Machine-learning estimates, not calculations

Task: estimate the surrogate r²SCAN+rVV10 result for P6₃/mmc Ta₂AlC(0001) grown on I4/mcm Zr₂Si(101).
Answer: work of separation (WoS) 4.15 J m-2

Q: What does surrogate r²SCAN+rVV10 give for P-3m1 PdTe2(0001) on P4/mbm Hf3Si2(100)?
A: The work of separation (WoS) is 2.37 J m-2.